Estimated by a model fitted to DFT

monoclinic MoO2(10-1) grown on Nb(110)
functional: estimated r²SCAN+rVV10
work of separation W_sep: 3.49 J/m^2

Ni3Ge(100) grown on Mo2N(001)
functional: estimated r²SCAN+rVV10
work of separation W_sep: 4.04 J/m^2

Ca2SnO4(010) grown on Mg2GeO4(111)
functional: estimated r²SCAN+rVV10
work of separation W_sep: 2.42 J/m^2

HoHg(111) grown on GaSb(100)
functional: estimated r²SCAN+rVV10
remark: this method failed a lab check: work of separation
work of separation W_sep: 2.39 J/m^2

SrNbO3(010) grown on TiGa3(001)
functional: estimated r²SCAN+rVV10
work of separation W_sep: 2.33 J/m^2

Rh(110) grown on ZnF2(110)
functional: estimated r²SCAN+rVV10
remark: this method failed a lab check: work of separation
work of separation W_sep: 0.84 J/m^2

Ru7B3(0001) grown on Nb3Pt(111)
functional: estimated r²SCAN+rVV10
work of separation W_sep: 6.08 J/m^2

Pm-3m LaPb3(111) on P-421c Pd4S(001)
functional: estimated r²SCAN+rVV10
work of separation W_sep: 2.77 J/m^2

PdHg(111) grown on hexagonal C(0001)
functional: estimated r²SCAN+rVV10
work of separation W_sep: 0.55 J/m^2

polar orthorhombic hafnia-structured ZrO2(110) covered by Sr(001)
functional: estimated r²SCAN+rVV10
remark: this method failed a lab check: a work of adhesion's change between two substrates
work of separation W_sep: 1.21 J/m^2

Fd-3m Ti2C(110) on F-43m BeSe(110)
functional: estimated r²SCAN+rVV10
remark: this method failed a lab check: work of separation
work of separation W_sep: 1.96 J/m^2

polar orthorhombic hafnia-structured HfO2(110) covered by CuZn(110)
functional: estimated r²SCAN+rVV10
remark: this method failed a lab check: a work of adhesion's change between two substrates
work of separation W_sep: 1.34 J/m^2